Learned estimates of DFT results (not simulated directly).

ML-r2SCAN+rVV10 predicts that orthorhombic Ti₂GeSb in Cmcm has an elastic stiffness C13 of 79 GPa. ML-r2SCAN+rVV10 and r2SCAN gives monoclinic KPrGeS₄ in P2₁ a largest electromechanical coupling k_t² of 3.93 %. ML-DFT (r2SCAN) predicts that HfY5In4 in P4/mmm has a root mean square (RMS) electron velocity on the Fermi surface of 4.06 ×10⁵ m/s. ML-r2SCAN+rVV10 gives monoclinic BiSb₂P₇Au₇S₁₉ in Pm a Young's modulus of 30.5 GPa. ML-DFT (r2SCAN) gives monoclinic Cr₄Rh₂Al₃N₃ in C2/c a maximum local spin magnetic moment μ_spin within a sphere of 1.94 μB. ML-DFT (r2SCAN) predicts that ScLa3Mo8 in R3m has an elastic stiffness C11 of 185 GPa. ML-DFT (r2SCAN) gives hexagonal La₃RhGa₃Si₂ in P6̄2m a reflectivity (633 nm) of 53.9 %. ML-DFT (r2SCAN) predicts that monoclinic MnTi₅N₆ in C2/m has a ρ0 × λ of 12.3 ×10⁻¹⁶ Ω m².